At the ML-DFT (r2SCAN) level, a (111) slab of AlTl3Cu2Ni2 (Fm-3m, no. 225) shows a work function of 4.0 eV.
According to ML-DFT (r2SCAN), Y2Zn8CuSn4Pt (R-3m, no. 166) has a bulk modulus of 85 GPa.
According to ML-DFT (r2SCAN), Ta4V3PO20 (Pm, no. 6) has a static dielectric constant of 26.
At the ML-r²SCAN with hybrid band edges level, amorphous Ta0.6Zr0.4S2.3 on 4H-SiC (remark: a learned potential made the glass; this method failed a lab check) shows an electron barrier of 0.2 eV.